| Compound | Symmetry | Case | Method | Ionization potential [eV] |
|---|---|---|---|---|
| (10-2)-oriented monoclinic yttrium oxide Y₂O₃ surface | P2₁/m | - | ML-r2SCAN meta-GGA | 6.22 |
| NiGeO3 | C2/c | (201) surface | ML-r2SCAN+U+rVV10 | 6.77 |
| Sc4Se3S3 | P21/m | (101) surface | ML-r2SCAN+rVV10 | 6.10 |
| Ca2OTe | Pmmn | (001) surface | ML-r2SCAN meta-GGA | 4.61 |